Formula & Space group & System & Functional & Result \\
\hline
ScNb₂Cu₄ & I4/mmm, No. 139 & (112) face & ML-DFT-PBEsol & work function Φ 4.03 eV \\
Zr2NiPtSn2 & Pm & (011) surface, from the bulk band edges & ML-DFT-HSE06 & valence band maximum below the vacuum level 4.29 eV \\